## a-Si34Al4.2O37.1N24.7
an ML model of a learned potential results
mass density (ρ): 2.66 g/cc

## amorphous Si70Y24Al6 oxide
an ML model of a learned potential results
mass density (ρ): 2.93 g/cc

## a-GeSiAsTeSe (atomic ratio Ge:Si:As:Te:Se = 60:5:7:5:23)
an ML model of a learned potential results
mass density (ρ): 4.72 g/cc

## a-GeSiTeS (atomic ratio Ge:Si:Te:S = 38:28:26:8)
an ML model of a learned potential results
mass density (ρ): 4.36 g/cc